ML-r2SCAN+rVV10 shifted to the HSE06 gap gives K2NpBr4Cl2 (C2/m) a birefringence in the long-wavelength limit of 0.043. ML-r2SCAN+U+rVV10 shifted to the HSE06 gap gives CsKMnI$_4$ (P2$_1$/m, #11) a birefringence in the long-wavelength limit of 0.0219. ML-r2SCAN+rVV10 shifted to the HSE06 gap gives Nd2MgSnO6 (P-42m) a birefringence in the long-wavelength limit of 0.037. ML-r2SCAN shifted to the HSE06 gap + SOC gives Cs$_2$UO$_2$Cl$_4$ (cesium uranyl tetrachloride) (C2/m, #12) a birefringence in the long-wavelength limit of 0.046. ML-r2SCAN+rVV10 shifted to the HSE06 gap predicts that P$_{20}$H$_{16}$Br$_2$CuAs$_8$S$_2$ (P$\bar{1}$, #2) has a birefringence in the long-wavelength limit of 0.177. ML-r2SCAN shifted to the HSE06 gap predicts that Be$_3$Sn$_2$Ge$_3$Os$_4$ (C2/c, #15) has a birefringence in the long-wavelength limit of 0.237. ML-r2SCAN+rVV10 shifted to the HSE06 gap gives SrHgSnSe4 (Ama2) a birefringence in the long-wavelength limit of 0.32. ML-r2SCAN+U+rVV10 shifted to the HSE06 gap gives VO(FeO$_4$) (P4/n, #85) a birefringence in the long-wavelength limit of 0.32. ML-r2SCAN shifted to the HSE06 gap predicts that LiTaF7 (P21/m) has a birefringence in the long-wavelength limit of 0.215. ML-r2SCAN+rVV10 shifted to the HSE06 gap predicts that In$_2$SnI$_8$ (C2/m, #12) has a birefringence in the long-wavelength limit of 0.145. ML-r2SCAN+U+rVV10 shifted to the HSE06 gap predicts that K$_2$WI$_5$ (Cm, #8) has a birefringence in the long-wavelength limit of 0.088. ML-r2SCAN+rVV10 shifted to the HSE06 gap gives C$_6$H$_3$Ag$_2$BrO$_4$S (P2$_1$/c, #14) a birefringence in the long-wavelength limit of 0.245. ML-r2SCAN+U+rVV10 shifted to the HSE06 gap predicts that VIBr (P21/m) has a birefringence in the long-wavelength limit of 0.090. ML-r2SCAN+rVV10 shifted to the HSE06 gap predicts that Mo$_3$Te$_2$O$_7$Br$_{10}$ (P$\bar{1}$, #2) has a birefringence in the long-wavelength limit of 0.192. ML-r2SCAN shifted to the HSE06 gap predicts that Tl$_3$ZnCd$_2$F$_9$ (P$\bar{3}$m1, #164) has a birefringence in the long-wavelength limit of 0.0014. ML-r2SCAN+rVV10 shifted to the HSE06 gap gives C24H28P2O6 (P-1) a birefringence in the long-wavelength limit of 0.27.